Task: estimate the ML model of a learned potential result for Ga₀.₇₆Al₀.₂₄O₁.₂₅N₀.₁₇ glass.
Answer: mass density ρm 4.03 g/cm3

Task: estimate the ML model of a learned potential result for amorphous Si55La35Al10 oxide.
Answer: mass density ρm 3.88 g/cm3

Q: What does an ML model of a learned potential give for Al₀.₅Si₀.₄Ti₀.₁O₁.₀₁N₀.₅ glass?
A: The mass density ρm is 2.89 g/cm3.

Task: estimate the ML model of a learned potential result for amorphous Al70Sb30 oxide.
Answer: mass density ρm 3.69 g/cm3

Task: estimate the ML model of a learned potential result for Te₅₈Se₂₁Si₁₆Ge₅ glass.
Answer: mass density ρm 4.58 g/cm3

Q: What does an ML model of a learned potential give for Al₀.₅₄Si₀.₃₂Y₀.₁₄O₁.₀₉N₀.₃₈ glass?
A: The mass density ρm is 3.24 g/cm3.

Q: What does an ML model of a learned potential give for As₅₉S₂₄Se₁₄Ga₃ glass?
A: The mass density ρm is 3.93 g/cm3.

Task: estimate the ML model of a learned potential result for Al₂O₃-TeO₂-SrO glass (30.7 mol% Al₂O₃ and 18.3 mol% SrO, balance TeO₂).
Answer: mass density ρm 3.97 g/cm3

Task: estimate the ML model of a learned potential result for Si₀.₆₁Al₀.₂₉Sc₀.₁O₁.₀₂N₀.₅₂ glass.
Answer: mass density ρm 2.81 g/cm3

Q: What does an ML model of a learned potential give for amorphous Si40Ta38Y22 oxynitride with 37% N?
A: The mass density ρm is 5.61 g/cm3.

Q: What does an ML model of a learned potential give for MgO-doped SiO₂ glass (3 mol% MgO)?
A: The mass density ρm is 2.19 g/cm3.

Q: What does an ML model of a learned potential give for amorphous Si16As84?
A: The mass density ρm is 4.16 g/cm3.

Task: estimate the ML model of a learned potential result for Al₂O₃-SiO₂ glass (30.5 mol% SiO₂, balance Al₂O₃).
Answer: mass density ρm 2.81 g/cm3

Task: estimate the ML model of a learned potential result for Ge₅₉Se₃₀S₁₁ glass.
Answer: mass density ρm 4.48 g/cm3

Task: estimate the ML model of a learned potential result for Se₆₁Ga₂₀Ge₁₉ glass.
Answer: mass density ρm 4.47 g/cm3

Q: What does an ML model of a learned potential give for As₄₀S₂₈Se₂₁Si₁₁ glass?
A: The mass density ρm is 3.27 g/cm3.

Q: What does an ML model of a learned potential give for Si₀.₇Y₀.₃O₁.₄₂N₀.₂₉ glass?
A: The mass density ρm is 3.33 g/cm3.

Q: What does an ML model of a learned potential give for Si₃₈Ge₂₅Te₂₁As₁₆ glass?
A: The mass density ρm is 4.37 g/cm3.

Task: estimate the ML model of a learned potential result for Si₀.₆₄Ta₀.₂₇Ti₀.₀₉O₁.₅₅N₀.₃₉ glass.
Answer: mass density ρm 3.90 g/cm3

Q: What does an ML model of a learned potential give for amorphous Hg26Ga23Se44Te7?
A: The mass density ρm is 4.98 g/cm3.

Task: estimate the ML model of a learned potential result for As₄₂Se₂₈Te₂₀Sn₁₀ glass.
Answer: mass density ρm 4.93 g/cm3

Q: What does an ML model of a learned potential give for Sc₂O₃-SiO₂-Ta₂O₅ glass (30.5 mol% Sc₂O₃ and 22.1 mol% Ta₂O₅, balance SiO₂)?
A: The mass density ρm is 4.56 g/cm3.

Q: What does an ML model of a learned potential give for amorphous Sn50La29Sr21 oxide?
A: The mass density ρm is 4.99 g/cm3.

Q: What does an ML model of a learned potential give for Si₀.₄₂Y₀.₃₆Al₀.₂₂O₁.₁₈N₀.₃₅ glass?
A: The mass density ρm is 3.75 g/cm3.

Task: estimate the ML model of a learned potential result for Ge₃₉Se₃₉Si₁₆S₆ glass.
Answer: mass density ρm 3.98 g/cm3

Task: estimate the ML model of a learned potential result for Si₀.₅₃Mg₀.₃₈Y₀.₀₉O₀.₈₇N₀.₄₇ glass.
Answer: mass density ρm 3.07 g/cm3

Task: estimate the ML model of a learned potential result for Si₀.₅₄Y₀.₂₆Sr₀.₂O₁.₁₅N₀.₃₄ glass.
Answer: mass density ρm 3.76 g/cm3

Task: estimate the ML model of a learned potential result for La₂O₃/Ta₂O₅-doped SiO₂ glass (8.9 mol% La₂O₃ and 2.2 mol% Ta₂O₅).
Answer: mass density ρm 3.04 g/cm3

Q: What does an ML model of a learned potential give for Si₀.₆₄Al₀.₃₆O₁.₄₆N₀.₂₄ glass?
A: The mass density ρm is 2.53 g/cm3.

Task: estimate the ML model of a learned potential result for amorphous Si58Al31Y11 oxynitride with 25% N.
Answer: mass density ρm 2.99 g/cm3

Q: What does an ML model of a learned potential give for Ge₅₁Te₃₁Si₁₂S₆ glass?
A: The mass density ρm is 4.71 g/cm3.

Q: What does an ML model of a learned potential give for amorphous Al49Si34Ta17 oxynitride with 15% N?
A: The mass density ρm is 3.76 g/cm3.